Surrogate-model predictions

{"formula": "P6/mmm NdGa2(10-12) on F-43m AlSb(110)", "xc": "surrogate r2SCAN+rVV10", "remark": "this method failed a lab check: work of separation", "work of separation per unit area [J/m²]": 1.51}
{"formula": "Fm-3m NdSe(100) on Pm-3m CuAu3(100)", "xc": "surrogate r2SCAN+rVV10", "work of separation per unit area [J/m²]": 1.91}